Estimates from a network trained on simulations for materials that may not exist (not first-principles results):

Formula & Symmetry & System & Method & Remark & Trap level E_t − E_v (0/+) [eV] \\
\hline
Cd2(SO4)(OH)2 & C2/c & interstitial Li & ML-hybrid DFT (HSE06) & further charges may be stable & 4.4 \\
ZnSe (zinc selenide) & #216 & substitutional Y on the Zn site & ML-DD-RSH-CAM & further charges may be stable & 3.0 \\
ordered Ba1.5Sr1.5PN & #194 & substitutional C on the P site & ML-r2SCAN+rVV10 with HSE06 band edges & further charges may be stable & 0.6 \\
Na3TaO4 & Pnma & O vacancy & ML-hybrid DFT (HSE06) & further charges may be stable & 3.3 \\
ordered InSb0.875P0.125 & #119 & antisite Sb on the In sublattice & ML-r2SCAN+rVV10 with HSE06 band edges & further charges may be stable & 0.4 \\
Zn2Al2C2O9 & #60 & antisite C on the Al sublattice & ML-r2SCAN with HSE06 band edges & further charges may be stable & 3.9 \\
Be5SiSn4As3P7 & I212121 & Pr on Sn's site & ML-DD-RSH-CAM & further charges may be stable; 4f levels left out & 0.0 \\
Na3MgTaO5 & #2 & substitutional P on the Na site & ML-r2SCAN with HSE06 band edges & further charges may be stable & 4.1 \\
ordered TiPtSn0.5Si0.5 & #6 & substitutional Sb on the Si site & ML-r2SCAN with HSE06 band edges & further charges may be stable & 1.3 \\
Bi14O16(SeO4)5 & #5 & substitutional F on the O site & ML-r2SCAN with HSE06 band edges & further charges may be stable & 2.7 \\
FrCuThS3 & #63 & substitutional Nb on the Th site & ML-r2SCAN with HSE06 band edges & further charges may be stable & 1.3 \\
TiO2 (titanium dioxide) & #14 & substitutional Ta on the Ti site & ML-hybrid DFT (HSE06) & further charges may be stable & 3.4 \\
RuIn3 & #136 & substitutional Co on the In site & ML-r2SCAN with HSE06 band edges & further charges may be stable & 0.2 \\
SiSeS & #14 & substitutional Cl on the Se site & ML-DD-RSH-CAM & further charges may be stable & 2.6 \\
ScWN3 & #161 & substitutional Ga on the Sc site & ML-r2SCAN with HSE06 band edges & further charges may be stable & 0.3 \\
NbSbO4 & #33 & substitutional Ti on the Nb site & ML-hybrid DFT (HSE06) & further charges may be stable & 0.6 \\
SrCuScSe3 & #11 & substitutional Hg on the Cu site & ML-r2SCAN with HSE06 band edges & further charges may be stable & 1.1 \\
Cd3BeSe4 & #215 & substitutional In on the Cd site & ML-hybrid DFT (HSE06) & further charges may be stable & 2.1 \\
Sr3MoO6 & #14 & substitutional Cl on the O site & ML-r2SCAN with HSE06 band edges & further charges may be stable & 3.0 \\
GaSe (gallium selenide) & #160 & substitutional Rb on the Se site & ML-DD-RSH-CAM & further charges may be stable & 1.0 \\
MgSe & Fm-3m & Cl on Se's site & ML-r2SCAN with HSE06 band edges & further charges may be stable & 2.6 \\
scheelite-type calcium selenate & - & substitutional Cl on the O site & ML-hybrid DFT (HSE06) & further charges may be stable & 3.0 \\
Sn3N4 (tin nitride) & #227 & substitutional Fe on the Sn site & ML-r2SCAN with HSE06 band edges & further charges may be stable & 0.9 \\
Rb2Ni3Se4 & #70 & Se-site vacancy & ML-hybrid DFT (HSE06) & further charges may be stable & 0.4 \\
ZrS3 (zirconium trisulfide) & #11 & substitutional F on the S site & ML-r2SCAN+rVV10 with HSE06 band edges & further charges may be stable & 1.9 \\
BaTi4O9 & Pmmn & Tm on Ba's site & ML-hybrid DFT (HSE06) & further charges may be stable; 4f levels left out & 3.9 \\
FeNbO4 & P21/c & Ni on Fe's site & ML-r2SCAN with HSE06 band edges & further charges may be stable & 1.0 \\
Ca7NbGe4O17F & #7 & O-site vacancy & ML-DD-RSH-CAM & further charges may be stable & 4.9 \\
K3Ag3As2 & #166 & substitutional Sr on the Ag site & ML-DD-RSH-CAM & further charges may be stable & 1.7 \\
Sr7SnN6 & #60 & Sr self-interstitial & ML-r2SCAN with HSE06 band edges & further charges may be stable & 2.0 \\
CuScS2 & #156 & substitutional F on the S site & ML-r2SCAN with HSE06 band edges & further charges may be stable & 1.9 \\
ordered Sn0.75Ge0.25O2 & #71 & substitutional Cl on the O site & ML-r2SCAN with HSE06 band edges & further charges may be stable & 2.8 \\